Estimated by a model fitted to DFT

{"compound": "thulium(10-10) deposited on cesium bromide (110)", "method": "estimated r2SCAN+rVV10", "remark": "this method failed a lab check: work of separation", "work of separation [J m⁻²]": 0.54}